# A fitted model's guesses for known or invented materials (not first-principles results)

B in Ni at 750 K by ML-r2SCAN meta-GGA => free energy change per solute atom on segregation from the bulk to grain boundaries -1.6 eV
(01-14)-oriented Mn<sub>2</sub>Pd<sub>3</sub>CuAl<sub>6</sub> surface (P-3m1) by ML-r2SCAN meta-GGA => work function φ 4.7 eV
Se (P3<sub>1</sub>21), Sb at a substitutional site by ML-DD-RSH-CAM (remark: further charges may be stable) => (0/-1) acceptor level above the valence band 0.6 eV
ferroelectric orthorhombic HfO<sub>2</sub>, W-on-Hf substitution by ML-PBE0 (remark: further charges may be stable) => (0/-1) acceptor level above the valence band 5.0 eV
CdZn<sub>4</sub>Te<sub>4</sub>S (Imm2), Li-on-Zn substitution by ML-r2SCAN+rVV10 with HSE06 band edges (remark: further charges may be stable) => (0/-1) acceptor level above the valence band 0.0 eV
Ga15Hg2Pb4In8Co2 (R-3m), (0001) surface by ML-RPBE => DFT-RPBE adsorption energy E<sub>ads</sub> of H 0.4 eV
TiNiRhSn (F-43m) by ML-r2SCAN meta-GGA => formation energy -0.5 eV/atom
Ti with Tl in solid solution (650 K) by ML-r2SCAN meta-GGA => free energy change per solute atom on segregation from the bulk to grain boundaries -0.3 eV
(11-23)-oriented Ac<sub>3</sub>Rh<sub>2</sub> surface (R-3c) by ML-r2SCAN meta-GGA => work function φ 2.7 eV
K<sub>2</sub>Mg<sub>2</sub>SbAs (P4mm) by ML-r2SCAN meta-GGA => shear elastic modulus 17 GPa
UNF (P4/nmm) by ML-HSE06 hybrid DFT => predicted electronic band gap 2.0 eV
Mg<sub>3</sub>Zn<sub>7</sub>Al<sub>4</sub>Te<sub>15</sub> (Cm) by ML-HSE06 hybrid DFT => predicted electronic band gap 1.8 eV